Rough figures, taken from calculations and perturbed at random

Q: What does approximate HSE06 give for Nb_Hf-In_Hf in monoclinic HfO2 (P2_1/c)?
A: The E_b (positive means attraction) for In_Hf′ + Nb_Hf× -> (In_Hf-Nb_Hf)′ is -0.13 eV.